Ta2VSe2S4 (Cm) by ML-r²SCAN+rVV10 → cohesive energy per atom with spin-orbit coupling (SOC) 5.36 eV/atom
Hf3Ir2Zn (Cmmm) by ML-DFT (r2SCAN) → cohesive energy per atom with spin-orbit coupling (SOC) 6.15 eV/atom
Cr2NbRh (Fm-3m) by ML-DFT (r2SCAN) → cohesive energy per atom with spin-orbit coupling (SOC) 4.77 eV/atom
BaSn2S4 (I4/m) by ML-r²SCAN+rVV10 → cohesive energy per atom with spin-orbit coupling (SOC) 4.00 eV/atom